# Values estimated by a neural network for possibly hypothetical materials (not first-principles results)

ML-DFT (r2SCAN) run on Ni(NO3)2 in Pmn21, neutral N vacancy, N-rich finished: defect formation energy = 2.70 eV
ML-DFT (r2SCAN) run on Sn4Al6O12Te in I-43m, neutral Sn vacancy, Sn-rich finished: defect formation energy = 4.71 eV
ML-r2SCAN+rVV10 run on La3YBiSbSe6 in No. 1, neutral Se vacancy, Se-rich conditions finished: defect formation energy = 3.51 eV
ML-DFT (r2SCAN) run on C7H18N2 in No. 36, neutral C vacancy, C-rich conditions finished: defect formation energy = 0.28 eV
ML-DFT (r2SCAN) run on CaPdPb in No. 62, neutral Pd vacancy, Pd-rich conditions finished: defect formation energy = 1.17 eV
ML-r2SCAN+U run on Ba2Co2O5 in Ima2, neutral Ba vacancy, Ba-rich finished: defect formation energy = 7.70 eV
ML-DFT (r2SCAN) run on LaTaO4 in P21/c, neutral O vacancy, O-rich finished: defect formation energy = 6.39 eV
ML-DFT (r2SCAN) run on HoCuAs2 in P4/nmm, neutral Cu vacancy, Cu-rich finished: defect formation energy = 0.40 eV
ML-DFT (r2SCAN) run on Ni6Ir9Pd5 in P63/mmc, neutral Ir vacancy, Ir-rich finished: defect formation energy = 1.03 eV
ML-DFT (r2SCAN) run on Hf3GeTaO6(AsO4)3 in No. 8, neutral O vacancy, O-rich conditions finished: defect formation energy = 2.12 eV
ML-DFT (r2SCAN) run on La7YAl8Se8 in No. 62, neutral La vacancy, La-rich conditions finished: defect formation energy = 2.65 eV
ML-DFT (r2SCAN) run on SrPt2Ag10 in No. 69, neutral Pt vacancy, Pt-rich conditions finished: defect formation energy = 1.11 eV